Properties predicted by machine learning for known or invented materials (not calculations)

ML-r²SCAN+U+rVV10 predicts that NaTlMnBr4 (P2_1/m, #11) has a valence-band hole effective mass of 2.03 m0.